formula & symmetry & method & lowest principal unscreened plasma frequency [eV] \\
\hline
HgPd12Zn3 & No. 123 & ML-r²SCAN & 4.76 \\
Sr2Ag4SnGe3 & No. 115 & ML-r²SCAN & 4.26 \\
Ta3Ti9Fe8 & Pbcn & ML-r²SCAN & 2.13 \\
Mo4PdAuN2 & P2/m & ML-r²SCAN & 2.72 \\
MgCoIn2 & No. 63 & ML-r²SCAN & 2.80 \\
ScCu3As2 & No. 164 & ML-r²SCAN & 1.89 \\
CaPdTe & No. 194 & ML-r²SCAN & 0.78 \\
Sr2PtSn2 & No. 12 & ML-r²SCAN & 1.97 \\